# Surrogate-model predictions for materials that may not exist

ML-r²SCAN+rVV10 run on Sn-terminated 211 MAX-structured Zr2SnC(0001)/Li(110) interface (remark: this method failed a lab check) finished: ideal work of separation (W_sep) = 2.06 J/m²
ML-r²SCAN+rVV10 run on InSb(110) with a CoF2(101) overlayer, coincidence cell 2 (remark: this method failed a lab check) finished: separation work = 0.58 J/m²
ML-r²SCAN with HSE06 band edges run on Zr3Ir/Si(110) Schottky contact, with C segregated at the interface (remark: this method failed a lab check) finished: Ec − EF at the interface = 0.36 eV
ML-r²SCAN+rVV10 run on Ca(HSeO3)2 [#2] finished: electron band mass = 2.52 m₀
ML-r²SCAN+rVV10 run on amorphous Al41Mo35Y24 oxynitride with 48% N (remark: a learned potential made the glass) finished: modulus of elasticity = 133 GPa
ML-RPBE run on Pt3InSn5 [#15], (001)-oriented surface finished: nitrogen adsorption energy calculated with the RPBE functional = 1.89 eV
ML-r²SCAN+rVV10 run on Bi3Sb3Te6Se2 [#166] finished: electron band mass = 0.166 m₀
ML-r²SCAN with HSE06 band edges run on MoAl5/3C-SiC(001) Schottky contact (remark: this method failed a lab check) finished: Ec − EF at the interface = 0.47 eV
ML-r2SCAN meta-GGA run on Y4IrCu3 [#229], neutral Y vacancy, μ_Y at the Y-rich limit finished: ΔEf = 2.15 eV
an ML model of the study of a defect (r²SCAN, against HSE06's band edges) run on CuBe2InTe4 [#121], interstitial H atom (remark: further charges may be stable) finished: mid-gap defect formation energy in the most favourable chemical-potential limit = 1.79 eV
ML-r²SCAN+rVV10 with HSE06 band edges run on Pm-3m YZn(110) on P-3m1 Ge2As2Te5(0001) (remark: this method failed a lab check) finished: Ec − EF at the interface = 0.02 eV
ML-r²SCAN+rVV10 run on K2Ra2TeSe2O3 [#14] finished: electron band mass = 1.07 m₀